formula & symmetry & method & mean electron effective mass [m_e] \\
\hline
Sn$_{3}$CoTa$_{2}$O$_{9}$ & P$\bar{3}$m1 & ML-r2SCAN+U & 0.9 \\
RbNaPbBr$_{6}$ & P312 & ML-r2SCAN+rVV10 & 1.1 \\